All results below come from a machine-learned surrogate that estimates what the named method would give; none is a calculation or measurement. Some random noise has been added.

Going by ML-r²SCAN, the segregation energy (final minus initial energy as the dopant leaves the semiconductor interior for the best interface site) for the carbon-on-Ge substitution at the buried interface of PtGa$_2$-covered Ge(111) (remark: an idealized interface) should be 0.9 eV.
For the segregation energy (minimum dopant energy over interface sites minus its energy within the semiconductor) of interstitial chromium in the interfacial region of HfSi/SiGe(001) (remark: an idealized interface), ML-r²SCAN yields -2.9 eV.
The ML-r²SCAN prediction for the segregation energy (best interface site versus semiconductor bulk, negative values favour pile-up) of the carbon interstitial where TiNi$_2$Ga meets Si(001) (remark: an idealized interface) is -1.7 eV.
The ML-r²SCAN interfacial dopant segregation energy for an interface between Fe$_3$Si and SiGe(110) containing an extra manganese atom between lattice sites (remark: an idealized interface) is -3.1 eV.
For substitutional nitrogen placed at the GdSi-on-SiGe(001) interface (remark: an idealized interface), we find the ML-r²SCAN segregation energy (final minus initial energy as the dopant leaves the semiconductor interior for the best interface site) to be -6.3 eV.
Method: ML-r²SCAN; property: interfacial segregation energy (energy at the preferred interface site, taking the semiconductor interior as zero); structure: interstitial iron at the YZn/Si(110) interface (remark: an idealized interface); value: -2.2 eV.
